amorphous Zn52Zr48 oxide
functional: ML-r2SCAN with HSE06's shift
remark: a learned potential made the glass; this method failed a lab check
estimated Tauc optical gap: 4.5 eV

amorphous GeSbTe (atomic ratio Ge:Sb:Te = 26:31:43)
functional: ML-r2SCAN with HSE06's shift
remark: a learned potential made the glass; this method failed a lab check
estimated Tauc optical gap: 0.4 eV

amorphous Nb21Al6.2Ti3.7O69.1
functional: ML-r2SCAN with HSE06's shift
remark: a learned potential made the glass; this method failed a lab check
estimated Tauc optical gap: 4.2 eV

amorphous Hf–Si–Al–O–N (24 at.% Hf, 6.7 at.% Si, 4.6 at.% Al, 57.6 at.% O and 7.1 at.% N)
functional: ML-r2SCAN with HSE06's shift
remark: a learned potential made the glass; this method failed a lab check
estimated Tauc optical gap: 4.7 eV

amorphous Fe45Ti31Nb24 oxide
functional: ML-r2SCAN with HSE06's shift
remark: a learned potential made the glass; this method failed a lab check
estimated Tauc optical gap: 4.0 eV

amorphous Si50La32Hf12Sr6 oxide
functional: ML-r2SCAN with HSE06's shift
remark: a learned potential made the glass; this method failed a lab check
estimated Tauc optical gap: 6.2 eV

amorphous InTe (atomic ratio In:Te = 9:91)
functional: ML-r2SCAN with HSE06's shift
remark: a learned potential made the glass; this method failed a lab check
estimated Tauc optical gap: 0.5 eV

amorphous Zr–Al–Hf–La–O–N (18.6 at.% Zr, 11.1 at.% Al, 6.7 at.% Hf, 3.2 at.% La, 37.5 at.% O and 23 at.% N)
functional: ML-r2SCAN with HSE06's shift
remark: a learned potential made the glass; this method failed a lab check
estimated Tauc optical gap: 3.5 eV

amorphous Ta20.5Pb14.2O65.3
functional: ML-r2SCAN with HSE06's shift
remark: a learned potential made the glass; this method failed a lab check
estimated Tauc optical gap: 4.1 eV

amorphous Ta46Hf31Sr23 oxide
functional: ML-r2SCAN with HSE06's shift
remark: a learned potential made the glass; this method failed a lab check
estimated Tauc optical gap: 5.0 eV

amorphous K20.1Si18.8P3.8O57.3
functional: ML-r2SCAN with HSE06's shift
remark: a learned potential made the glass; this method failed a lab check
estimated Tauc optical gap: 5.8 eV

amorphous Si39Nb38Ge23 oxide
functional: ML-r2SCAN with HSE06's shift
remark: a learned potential made the glass; this method failed a lab check
estimated Tauc optical gap: 4.7 eV

amorphous Hf77Al17B6 oxide
functional: ML-r2SCAN with HSE06's shift
remark: a learned potential made the glass; this method failed a lab check
estimated Tauc optical gap: 5.6 eV

amorphous Ge45S20Te31Se4
functional: ML-r2SCAN with HSE06's shift
remark: a learned potential made the glass; this method failed a lab check
estimated Tauc optical gap: 0.6 eV

amorphous Si90Cu10 oxynitride with 25% N
functional: ML-r2SCAN with HSE06's shift
remark: a learned potential made the glass; this method failed a lab check
estimated Tauc optical gap: 4.5 eV

amorphous Hf54Al33Cu13 oxide
functional: ML-r2SCAN with HSE06's shift
remark: a learned potential made the glass; this method failed a lab check
estimated Tauc optical gap: 4.6 eV